Estimated by a model fitted to DFT

{"compound": "Im-3m Mo(110) on Cmcm InVO4(001)", "method": "ML-predicted r2SCAN+rVV10", "remark": "this method failed a lab check: work of separation", "ideal work of separation (W_sep) [J/m^2]": 2.61}
{"compound": "CoAl(110) on IrSi(011) (MnP structure)", "method": "ML-predicted r2SCAN+rVV10", "remark": "this method has passed no lab check, and failed one on pairs that react", "separation work [J/m^2]": 3.43}